Pm-3m PdCu3(100) on Cmce Ba2PdF6(100) by ML-r2SCAN+rVV10 with HSE06 band edges (remark: this method failed a lab check) -> electron Schottky barrier 1.11 eV
hexagonal Ho(10-10) contact on pyrochlore Gd₂Sn₂O₇(110) by ML-r2SCAN+rVV10 with HSE06 band edges (remark: this method failed a lab check; 4f levels left out) -> electron Schottky barrier 0.68 eV
hexagonal HfB₂(10-11) contact on trigonal CaMg₂Sb₂(10-11) by ML-r2SCAN+rVV10 with HSE06 band edges (remark: this method failed a lab check) -> electron Schottky barrier 0.57 eV
bcc Ta(110) contact on tetragonal BaMoO₄(101), fit 2 by ML-r2SCAN+rVV10 with HSE06 band edges (remark: this method failed a lab check) -> electron Schottky barrier 0.45 eV
antiperovskite Ti₃InN(110) contact on orthorhombic SiS₂(010), fit 3 by ML-r2SCAN+rVV10 with HSE06 band edges (remark: this method failed a lab check) -> electron Schottky barrier 1.81 eV
P63/mmc Co(0001) on Ia-3 AgSbF6(100) by ML-r2SCAN+rVV10 with HSE06 band edges (remark: this method failed a lab check) -> electron Schottky barrier 0.65 eV
A15 Nb₃Au(110) contact on half-Heusler YNiSb(110) by ML-r2SCAN+rVV10 with HSE06 band edges (remark: this method failed a lab check) -> electron Schottky barrier 0.18 eV
tetragonal TiAl₃(112) contact on chalcopyrite ZnSnSb₂(110) by ML-r2SCAN+rVV10 with HSE06 band edges (remark: this method failed a lab check) -> electron Schottky barrier 0.24 eV
B2 PrMg(100) contact on cubic GaAs(100) by ML-r2SCAN+rVV10 with HSE06 band edges (remark: this method failed a lab check; 4f levels left out) -> electron Schottky barrier 0.66 eV
L12 NbIr₃(100) contact on cubic KCl(100) by ML-r2SCAN+rVV10 with HSE06 band edges (remark: this method failed a lab check) -> electron Schottky barrier 1.83 eV
Pm-3m NdHg(100) on F-43m GaSb(100) by ML-r2SCAN+rVV10 with HSE06 band edges (remark: this method failed a lab check; 4f levels left out) -> electron Schottky barrier 0.39 eV
orthorhombic Cu₂SnTe₃(010) contact on orthorhombic Ca₃AsN(100) by ML-r2SCAN+rVV10 with HSE06 band edges (remark: this method failed a lab check) -> electron Schottky barrier 1.43 eV
cubic MgAg(110) contact on cubic ZnAl₂O₄(111), fit 2 by ML-r2SCAN+rVV10 with HSE06 band edges (remark: this method failed a lab check) -> electron Schottky barrier 1.87 eV
tetragonal TiAl(001) contact on tetragonal TlInSe₂(100), fit 4 by ML-r2SCAN+rVV10 with HSE06 band edges (remark: this method failed a lab check) -> electron Schottky barrier 0.06 eV
rock-salt TbAs(100) contact on orthorhombic AlInN₂(010) [wurtzite (10-10)] by ML-r2SCAN+rVV10 with HSE06 band edges (remark: this method failed a lab check; 4f levels left out) -> electron Schottky barrier 0.74 eV
bcc V(110) contact on cubic ZnSe(110) by ML-r2SCAN+rVV10 with HSE06 band edges (remark: this method failed a lab check) -> electron Schottky barrier 0.18 eV